Estimates from a network trained on simulations.

- junction between AlGaP (Al fraction 0.8125) and Al0.5625Ga0.4375As0.6875P0.3125, pseudomorphic on Al0.875Ga0.125P(110): ML-HSE06+SOC (remark: this method failed a lab check) electron barrier from Al0.8125Ga0.1875P into Al0.5625Ga0.4375As0.6875P0.3125 0.08 eV
- Zn0.75Cd0.25Te/In0.375Al0.625As0.5Sb0.5 on In0.25Al0.75Sb(001): ML-HSE06+SOC (remark: this method failed a lab check) electron barrier from Zn0.75Cd0.25Te into In0.375Al0.625As0.5Sb0.5 -0.36 eV
- junction between AlAsP (P fraction 0.0625) and MgSe, pseudomorphic on InP(001): ML-HSE06+SOC (remark: this method failed a lab check) electron barrier from AlAs0.9375P0.0625 into MgSe 0.23 eV
- junction between InAs and Hg0.3125Cd0.4375Mg0.25Te, pseudomorphic on MgSe0.1875Te0.8125(110): ML-HSE06+SOC (remark: this method failed a lab check) electron barrier from InAs into Hg0.3125Cd0.4375Mg0.25Te 1.15 eV
- junction between In0.625Ga0.375As0.6875P0.3125 and AlGaSb (Al fraction 0.5), pseudomorphic on InAs0.1875Sb0.8125(001): ML-HSE06+SOC (remark: this method failed a lab check) electron barrier from In0.625Ga0.375As0.6875P0.3125 into Al0.5Ga0.5Sb 1.09 eV
- In0.0625Ga0.9375As/AlP on GaP(001): ML-HSE06+SOC (remark: this method failed a lab check) electron barrier from In0.0625Ga0.9375As into AlP -0.47 eV
- junction between AlSb and Al0.4375Ga0.5625As0.25Sb0.75, pseudomorphic on Al0.25Ga0.75Sb(001): ML-HSE06+SOC (remark: this method failed a lab check) electron barrier from AlSb into Al0.4375Ga0.5625As0.25Sb0.75 -0.34 eV
- Hg0.6875Zn0.3125S0.1875Se0.8125/In0.875Al0.125P on GaSb(001): ML-HSE06+SOC (remark: this method failed a lab check) electron barrier from Hg0.6875Zn0.3125S0.1875Se0.8125 into In0.875Al0.125P 0.88 eV
- junction between InGaAs (In fraction 0.375) and GaAs, pseudomorphic on In0.125Ga0.875As(001): ML-HSE06+SOC (remark: this method failed a lab check) electron barrier from In0.375Ga0.625As into GaAs 0.30 eV
- junction between Si and Al0.875Ga0.125As0.3125Sb0.6875, pseudomorphic on InAs(001): ML-HSE06+SOC (remark: this method failed a lab check) electron barrier from Si into Al0.875Ga0.125As0.3125Sb0.6875 1.15 eV
- In0.125Ga0.875As/Al0.5625Ga0.4375As0.9375Sb0.0625 on GaAs(001): ML-HSE06+SOC (remark: this method failed a lab check) electron barrier from In0.125Ga0.875As into Al0.5625Ga0.4375As0.9375Sb0.0625 0.46 eV
- Si0.375Ge0.625/Si on GaAs(110): ML-HSE06+SOC (remark: this method failed a lab check) electron barrier from Si0.375Ge0.625 into Si -0.38 eV